# Output of a DFT surrogate

With ML-r2SCAN with HSE06 band edges, we obtain for BeTe(001) contacted by Zr<sub>3</sub>Si<sub>2</sub> (remark: this method failed a lab check) an electron barrier of 1.67 eV.

With ML-r2SCAN with HSE06 band edges, we obtain for CdS(0001) contacted by PtSb (remark: this method failed a lab check) an electron barrier of 0.39 eV.

Calculations on N-terminated diamond(100) contacted by ScPt<sub>3</sub> with ML-r2SCAN with HSE06 band edges (remark: this method failed a lab check) yield an electron barrier of 3.39 eV.

With ML-r2SCAN with HSE06 band edges, we obtain for AlN(000-1) contacted by ScRe<sub>2</sub> (remark: this method failed a lab check) an electron barrier of 1.02 eV.

With ML-r2SCAN with HSE06 band edges, we obtain for GdSi2 on Ge(001) (remark: this method failed a lab check; 4f levels left out) an electron barrier of 0.37 eV.

With ML-r2SCAN with HSE06 band edges, we obtain for β-Ga<sub>2</sub>O<sub>3</sub>(010) contacted by CrP<sub>2</sub> (remark: this method failed a lab check) an electron barrier of 0.61 eV.

Calculations on BAs(001) contacted by CuZn with ML-r2SCAN with HSE06 band edges (remark: this method failed a lab check) yield an electron barrier of 1.37 eV.

Calculations on AlGaAs<sub>2</sub>(001) contacted by NbPt<sub>2</sub> with ML-r2SCAN with HSE06 band edges (remark: this method failed a lab check) yield an electron barrier of 0.92 eV.

Calculations on AlN(0001) contacted by Zr<sub>3</sub>Ir with ML-r2SCAN with HSE06 band edges (remark: this method failed a lab check) yield an electron barrier of 2.81 eV.

With ML-r2SCAN with HSE06 band edges, we obtain for AlGaN<sub>2</sub>(000-1) contacted by ZrVSi (remark: this method failed a lab check) an electron barrier of 1.94 eV.

With ML-r2SCAN with HSE06 band edges, we obtain for ScCu on Ge(001) (remark: this method failed a lab check) an electron barrier of 0.23 eV.

With ML-r2SCAN with HSE06 band edges, we obtain for HfW2 on Ge(110) (remark: this method failed a lab check) an electron barrier of 0.47 eV.

Calculations on Hf2Au on O-terminated diamond(110) with ML-r2SCAN with HSE06 band edges (remark: this method failed a lab check) yield an electron barrier of 3.08 eV.

With ML-r2SCAN with HSE06 band edges, we obtain for MgIr2 on diamond(110) (remark: this method failed a lab check) an electron barrier of 4.20 eV.

With ML-r2SCAN with HSE06 band edges, we obtain for VPd2 on ZnO(10-10) (remark: this method failed a lab check) an electron barrier of -0.15 eV.

Calculations on Ti3Ir on Si(111), with segregated In with ML-r2SCAN with HSE06 band edges (remark: this method failed a lab check) yield an electron barrier of 0.34 eV.